Estimates for ideal, clean interfaces

estimated r²SCAN+rVV10 gives Pnma SrZrO3(010) on I-4 ZnGa2Te4(001) a work of separation of 1.2 J/m².
estimated r²SCAN+rVV10 gives Fd-3m LuIr2(110) on Fm-3m Rh2P(110) a work of separation of 4 J/m².
estimated r²SCAN+rVV10 gives BaBiO3(10-1) covered by Rh2S3(010) a work of separation of 1.2 J/m².
estimated r²SCAN+rVV10 predicts that NdN(100) covered by AlN(11-20) has a work of separation of 2.4 J/m².
estimated r²SCAN+rVV10 predicts that ScNiSb(110) covered by YbHg(110) (remark: this method failed a lab check: work of separation) has a work of separation of 2 J/m².
estimated r²SCAN+rVV10 gives TiC(100) covered by IrO2(110) a work of separation of 2.7 J/m².
estimated r²SCAN+rVV10 predicts that SrSe(100) covered by Cu2CdSnS4(001) has a work of separation of 0.5 J/m².
estimated r²SCAN+rVV10 gives AlInN2(110) [wurtzite (10-10)] covered by In(001) (remark: this method failed a lab check: work of separation) a work of separation of 1.4 J/m².
estimated r²SCAN+rVV10 gives BaSnO3(100) covered by Pd(100) (remark: this method failed a lab check: work of separation) a work of separation of 1.8 J/m².
estimated r²SCAN+rVV10 gives Pd(001) on Y2Si2O7(111) (thortveitite structure) (remark: this method failed a lab check: a work of adhesion's change between two substrates) a work of separation of 1 J/m².
estimated r²SCAN+rVV10 predicts that a CuPd(110) coating on orthorhombic perovskite-type LaInO3(010) (remark: this method failed a lab check: a work of adhesion's change between two substrates) has a work of separation of 1.9 J/m².
estimated r²SCAN+rVV10 gives BaNb2O6(010) covered by ZrB12(110) (remark: this method failed a lab check: work of separation) a work of separation of 1.4 J/m².
estimated r²SCAN+rVV10 gives GdNbO4(010) covered by TiRu(111) (remark: this method failed a lab check: work of separation) a work of separation of 1.9 J/m².
estimated r²SCAN+rVV10 gives Mg2Si(110) covered by YF3(010) a work of separation of 0.9 J/m².
estimated r²SCAN+rVV10 predicts that ScPt(110) covered by NiGe(101) has a work of separation of 2.7 J/m².
estimated r²SCAN+rVV10 gives Re(0001) on WO3(001) (monoclinic tungsten trioxide structure) (remark: this method failed a lab check: a work of adhesion's change between two substrates) a work of separation of 1.1 J/m².
estimated r²SCAN+rVV10 gives CrBr3(0001) covered by YNi2(111) (remark: this method failed a lab check: work of separation) a work of separation of 1 J/m².
estimated r²SCAN+rVV10 gives In(110) covered by Ti5Se4(110) a work of separation of 1 J/m².
estimated r²SCAN+rVV10 gives Ti3O(0001) covered by TbZn(111) a work of separation of 3.3 J/m².
estimated r²SCAN+rVV10 predicts that SnNb2O6(100) covered by LiTl(111) (remark: this method failed a lab check: work of separation) has a work of separation of 1.4 J/m².
estimated r²SCAN+rVV10 predicts that NdS(100) covered by NdCd(100) has a work of separation of 1.2 J/m².
estimated r²SCAN+rVV10 predicts that Zn(0001) covered by Hf2Si(211) has a work of separation of 2.6 J/m².
estimated r²SCAN+rVV10 predicts that HfN(100) covered by Ni3Sn4(001) has a work of separation of 2.1 J/m².
estimated r²SCAN+rVV10 gives MoN(10-10) covered by HoTl(100) a work of separation of 3.7 J/m².